| Compound | Symmetry | Functional | Remark | Result |
|---|---|---|---|---|
| NbB2 on 4H-SiC(000-1) | - | ML-r2SCAN with HSE06 band edges | this method failed a lab check | Schottky barrier height for electrons 0.47 eV |
| β-AlGaO3/β-Al0.75In0.25GaO3 on β-Al1.25Ga0.75O3(001) | - | an ML model of a dielectric-dependent hybrid+SOC | this method failed a lab check | conduction band offset ΔE_c (positive if lower in β-AlGaO3) -0.60 eV |
| GeO8Ti3 | C222 | ML-r2SCAN | - | predicted energy gap 2.71 eV |
| KBa2LiBeBr4Cl4 | P21 | ML-r2SCAN+rVV10 | - | effective mass of a hole (m*_h) 4.1 m_0 |